This document contains no calculations or measurements, only machine-learned estimates of what each named method would give. Some random noise has been added.

Result for a-Al₂Ti₂O₇ on Si(001) with substitutional germanium on the Si site at the interface (remark: an idealized interface; a learned potential made the glass), estimated r2SCAN level, segregation energy (final minus initial energy as the dopant leaves the semiconductor interior for the best interface site): 0.3 eV.
Q: What is the estimated r2SCAN interfacial dopant segregation energy for tellurium substituting for Ge at the plane of contact between In (body-centred tetragonal) and Ge(001) (remark: an idealized interface)? A: about -2.5 eV.
Estimated r2SCAN | one chromium atom in an interstitial position at the interface of Si(001) with an overlayer of V₃Ge (remark: an idealized interface) | dopant segregation energy (positive if the dopant prefers the semiconductor interior to every interface site) | about -2.13 eV
Q: What is the estimated r2SCAN interface segregation energy (lowest-energy interface site minus semiconductor bulk site) for an interstitial scandium atom at the interface of Ca (fcc) on Si(001) (remark: an idealized interface)? A: about -1.2 eV.
Q: What is the estimated r2SCAN dopant segregation energy (best interface site relative to the semiconductor interior, negative if the interface is preferred) for interstitial tantalum at the boundary between SiGe(001) and a film of ErSi (CrB type) (remark: an idealized interface)? A: -2.1 eV.
The interface segregation energy (lowest-energy interface site minus semiconductor bulk site) for beryllium substituting for Si at the boundary between Si(111) and a film of VGe₂ (CrSi2 type) (remark: an idealized interface), according to estimated r2SCAN, is about -2.3 eV.
The table lists the estimated r2SCAN segregation energy (energy change on moving the dopant from inside the semiconductor to its most stable interface site) for a single antimony atom replacing Si in the interfacial region of a-Zr₀.₉Y₀.₁O₁.₉₅/Si(001) (remark: an idealized interface; a learned potential made the glass) as about -0.4 eV.
The estimated r2SCAN prediction for the dopant segregation energy (positive if the dopant prefers the semiconductor interior to every interface site) of a single beryllium atom replacing Si at the interface of Si(001) with an overlayer of LaGe (remark: an idealized interface) is -1.9 eV.
The short answer is that the estimated r2SCAN best-site segregation energy (interface minus semiconductor interior) for the Mo_i defect at an interface site in the Ir₂Si/SiGe(001) stack (remark: an idealized interface) is -1.32 eV.
Going by estimated r2SCAN, the dopant segregation energy (best interface site relative to the semiconductor interior, negative if the interface is preferred) for a single cobalt interstitial at the Y₅Si₃/Ge(001) interface (remark: an idealized interface) should be about -2.35 eV.
Estimated r2SCAN predicts the segregation energy per dopant atom for the Cl_i defect at the plane of contact between Mg and Si(111) (remark: an idealized interface) to be -5.30 eV.
The estimated r2SCAN number for the segregation energy (energy change on moving the dopant from inside the semiconductor to its most stable interface site) of one tin atom in place of a host Si atom at the plane of contact between RuZn₃ and Si(001) (remark: an idealized interface) is about -0.4 eV.
Going by estimated r2SCAN, the interfacial segregation energy for Au on Si(111) with the boron interstitial at the interface (remark: an idealized interface) should be -2.08 eV.
In this work, the bulk-to-interface segregation energy for Pt₇Cu on Si(110) with interstitial iron at the interface (remark: an idealized interface) at the estimated r2SCAN level is -1.6 eV.
As for the Li_i defect at the junction of Ni₂B and Ge(001) (remark: an idealized interface), the solute segregation energy (energy with the dopant at its preferred interface site less that with it in the semiconductor) with estimated r2SCAN comes out at -0.93 eV.
Using estimated r2SCAN, we find that the interface segregation energy (referenced to the dopant inside the semiconductor, negative if the best interface site attracts it) for interstitial fluorine sitting between the a-Ba₀.₈La₀.₂O₁.₁ film and the Si(001) surface (remark: an idealized interface; a learned potential made the glass) is -3.23 eV.
Note that the estimated r2SCAN bulk-to-interface transfer energy (dopant energy at the best interface site minus that in the semiconductor) for an interstitial carbon atom located at the SiGe(001)/Be boundary (remark: an idealized interface) is about -2.4 eV.
